Estimated by a model fitted to DFT

ML-estimated r²SCAN+rVV10 predicts that Bi2Te3(0001) (R-3m) covered by YOF(0001) (R-3m) has a work of separation of 0.24 J/m².